Rough figures, taken from calculations and perturbed at random

compound  system  theory  thermodynamic charge transition level (0/-2) from the valence band [eV]
baddeleyite-type HfO2  nearest-neighbour configuration of Mg occupying one Hf site and one S atom in place of a host O atom  approximate HSE06  2.38